These calculated values have been blurred a little, so none is exact.

For reference, the approximate r²SCAN shift of the VBO and CBO (In0.5Ga0.5P − GaAs) for N_As or N_P at the In0.5Ga0.5P/GaAs(001) interface (sheet concentration of 1.56×10¹⁴ atoms/cm²) is about 0.0 eV.
For a system consisting of Ga migration by the vacancy mechanism in Mo (Im-3m, bcc, on Mo's site, paired with a vacancy of Mo), the approximate r²SCAN vacancy formation energy E_f is about 3.08 eV.
Note on Hf_i migration in MgO (+2 charge state, unpaired electrons: 2) (remark: If the spin changes on the way, to 0 unpaired electrons, the barrier in r2SCAN could be as low as 0.82 eV; If the spin changes on the way, to 0 unpaired electrons, the barrier in HSE06 could be as low as 0.78 eV): 3D migration barrier with approximate HSE06 is about 2.2 eV.
What does approximate r²SCAN give for the E(solute at interface) − E(solute in bulk GaN) of In in place of Al or Ga at the interface of AlN on GaN(0001) (2.85×10¹⁴ per cm²)? 0.0 eV.
The binding energy (energy released on pairing) for neutral pair from neutral constituents for the calcium-magnesium pair (Ca_Zr–Mg_Zr) in monoclinic ZrO2 (P21/c, No. 14) (remark: the host may rearrange around Ca_Zr–Mg_Zr(0); the host may rearrange around Ca_Zr(0)), according to approximate HSE06, is 0.8 eV.
